# Neural-network predictions for materials that may not exist (not calculations)

ML-r²SCAN gives a stack with a mixed oxide of holmium (75%) and indium (25%) between amorphous SiO2 and amorphous HfO2 (remark: a learned potential made the glass; this method failed a lab check; the HfO2 is largely crystalline) a ΔVt of -0.281 V. ML-r²SCAN gives a stack with a mixed oxide of indium (75%) and lithium (25%) between amorphous SiO2 and amorphous HfO2 (remark: a learned potential made the glass; this method failed a lab check; the HfO2 is largely crystalline) a ΔVt of -0.423 V. ML-HSE06 + spin-orbit coupling predicts that In0.1875Ga0.8125P/GaAs0.75P0.25 on InP(001) (remark: this method failed a lab check) has a valence band offset of the first layer with respect to the second layer of -0.24 eV. ML-r²SCAN and r²SCAN+rVV10 gives BiCdNa6O10ScW [No. 2] an ε_∞ of 4.10. ML-r²SCAN predicts that VPaIrF [R3m] has a Drude plasma energy ħΩ_p of 2.18 eV. ML-r²SCAN+rVV10 predicts that LaBr2 [Pbca] (remark: without LO-TO splitting) has a highest Γ-point phonon frequency of 166 cm^-1. ML-r²SCAN predicts that AlGeO6V [No. 102] has a clamped-ion permittivity ε_∞ computed with the r2SCAN functional of 6.04. ML-r²SCAN+U predicts that chromium copper nickel oxide (Cr2CuNiO8) [No. 123] has an estimated band gap of 0.21 eV.